Estimates, from a fitted model

# ML-estimated forbidden gap [electron volts]; ML-estimated atomic volume [Å³ per atom]; ML-estimated thermal conductivity [W/m·K]; ML-estimated static permittivity
Sr$_{0.5}$Ti$_{0.97}$Mn$_{0.03}$Pb$_{0.5}$O$_3$: 3.15, 12.26, 2.5, 433
Ag$_{1.3}$Ba$_6$Sn$_{5.7}$S$_{16}$: 1.87, 26.2, 0.59, 17.2
KNaS$_2$Zn: 3.46, 23.1, 1.7, 9.5
IF$_3$: 3.13, 17.30, 1.1, 5.3
K$_{0.95}$Rb$_{0.05}$CuCl$_3$: 2.21, 24.4, 0.8, 6.7
Sc$_3$SiNi$_6$P$_5$O$_{25}$: 4.48, 10.77, 3.9, 8.6
CuP: 1.14, 15.09, 18, 14.8
Li2Ga2SiO6: 5.91, 10.82, 5.4, 7.4
FeCoBiRh2S7: 0.40, 17.69, 2.0, 20.9
Zn0.98Mo0.02Se: 2.63, 22.7, 10, 9.3
SrCdAsF: 1.70, 21.2, 2.0, 16.5
Ag$_3$VLiS$_4$: 1.65, 21.8, 0.8, 7.3
Ba4AgGa5Se12: 2.13, 28.0, 0.62, 11.4
Si$_{0.68}$Sn$_{0.32}$Cu$_2$S$_3$: 1.80, 18.51, 1.4, 10.4
Ho$_2$Sr$_3$As$_4$S$_{16}$: 2.32, 24.1, 1.0, 11.9
Ca6SnSe8: 2.26, 26.3, 1.3, 12.0
Y$_4$SnSe$_4$O$_4$: 1.17, 19.36, 1.8, 18.3
Al$_{0.25}$Bi$_{0.75}$SbO$_4$: 3.32, 12.75, 2.3, 23.0
RbLaSe$_{1.9}$S$_{0.1}$: 3.09, 33.4, 1.6, 11.0
Cs$_4$Te$_3$I$_{16}$: 1.50, 45.3, 0.41, 8.8
Zn2InAsO6: 3.62, 11.91, 4.6, 10.9
Cu2In2Ti4O13: 2.33, 11.10, 2.6, 27.4
AlCuMgTe4: 0.89, 29.4, 1.5, 12.0
Ag2ZnReO4: 1.71, 13.04, 1.7, 14.7